Estimates for ideal, clean interfaces

ML-r2SCAN+rVV10 run on Mg (101̄0) [P6₃/mmc] on top of V₂GaC (0001) [P6₃/mmc] finished: work of separation per unit area = 2.83 J m⁻²
ML-r2SCAN+rVV10 run on LaSb (100) [Fm3̄m] on top of Ta (100) [Im3̄m] finished: work of separation per unit area = 2.53 J m⁻²
ML-r2SCAN+rVV10 run on NbGe₂ (101̄0) [P6₂22] on top of NiSi₂ (111) [Fm3̄m] finished: work of separation per unit area = 2.38 J m⁻²
ML-r2SCAN+rVV10 run on PdTe₂ (0001) [P3̄m1] on top of BaMg₂Sb₂ (0001) [P3̄m1] (remark: this method failed a lab check: work of separation) finished: work of separation per unit area = 0.65 J m⁻²
ML-r2SCAN+rVV10 run on VH₂ (111) [Fm3̄m] on top of Pd₃Te₂ (110) [Cmcm] finished: work of separation per unit area = 1.67 J m⁻²
ML-r2SCAN+rVV10 run on P42/mnm MgF2(110) on Fd-3m Ge(111) finished: work of separation per unit area = 0.52 J m⁻²
ML-r2SCAN+rVV10 run on Gd₂BiO₂ (001) [I4/mmm] on top of CsPbBr₃ (100) [Pm3̄m] (remark: this method failed a lab check: work of separation) finished: work of separation per unit area = 1.57 J m⁻²
ML-r2SCAN+rVV10 run on Co (111) [Fm3̄m] on top of CdS (0001)B [P6₃mc] (remark: this method failed a lab check: work of separation) finished: work of separation per unit area = 2.17 J m⁻²
ML-r2SCAN+rVV10 run on Pt (110) [Fm3̄m] on top of KH (110) [Fm3̄m] (remark: this method failed a lab check: work of separation) finished: work of separation per unit area = 2.14 J m⁻²
ML-r2SCAN+rVV10 run on V (100) [Im3̄m] on top of ScGe (010) [Cmcm] finished: work of separation per unit area = 2.74 J m⁻²
ML-r2SCAN+rVV10 run on Ni₃S₂ (213̄1) [R32] on top of NbB₂ (0001) [P6/mmm] finished: work of separation per unit area = 3.32 J m⁻²
ML-r2SCAN+rVV10 run on Pt (001) deposited on Mg-terminated MgB₂ (0001) (aluminium diboride type) (remark: this method has passed no lab check, and failed one on pairs that react) finished: interface separation energy = 4.84 J m⁻²
ML-r2SCAN+rVV10 run on Pm-3m Ba3SnO(110) on Fm-3m Co(100) finished: work of separation per unit area = 1.04 J m⁻²
ML-r2SCAN+rVV10 run on Sb₂Te (0001) [P3̄m1] on top of Ca₂PI (0001) [R3̄m] (remark: this method failed a lab check: work of separation) finished: work of separation per unit area = 0.18 J m⁻²
ML-r2SCAN+rVV10 run on YNi₂ (111) [Fd3̄m] on top of ZrSe₂ (0001) [P3̄m1] (remark: this method failed a lab check: work of separation) finished: work of separation per unit area = 1.96 J m⁻²
ML-r2SCAN+rVV10 run on Co (0001) deposited on TiSi (110) (FeB type) (remark: this method has passed no lab check, and failed one on pairs that react) finished: interface separation energy = 3.5 J m⁻²